# Approximate values from a learned model for possibly hypothetical materials (not calculations)

We ran ML-r2SCAN+rVV10 with HSE06 band edges on hexagonal Ta2AlC (0001) deposited on tetragonal Ba2OTe (001) (remark: this method failed a lab check) and found that its electron barrier is -0.1 eV.
We ran ML-r2SCAN+rVV10 with HSE06 band edges on tetragonal Ba2Nb5O9 (001) deposited on orthorhombic RuSb2 (101) (remark: this method failed a lab check) and found that its electron barrier is 0.3 eV.
We ran ML-r2SCAN+rVV10 with HSE06 band edges on hexagonal C (0001) deposited on tetragonal Si3Ge (112) [diamond structure (110)] (remark: this method failed a lab check) and found that its electron barrier is 0.5 eV.
When Cmcm ZrSi(001) on Fm-3m MgO(100), fit 2 is calculated with ML-r2SCAN+rVV10 with HSE06 band edges (remark: this method failed a lab check), the electron barrier is 2.7 eV.